Surrogate-model predictions

Task: estimate the ML-r2SCAN+rVV10 result for Y2Ti2O7 (110)/ZnAl2S4 (110).
Answer: ideal work of separation (W_sep) 0.78 J m-2

Task: estimate the ML-r2SCAN+rVV10 result for Hf (10-11)/Ni (100).
Answer: ideal work of separation (W_sep) 5.07 J m-2

Q: What does ML-r2SCAN+rVV10 give for I4/mcm CuAl2(211) on R-3m PdCoO2(0001)?
A: The ideal work of separation (W_sep) is 5.23 J m-2.

Q: What does ML-r2SCAN+rVV10 give for LaCuO3 (10-14)/YIr2 (110)?
A: The ideal work of separation (W_sep) is 4.08 J m-2.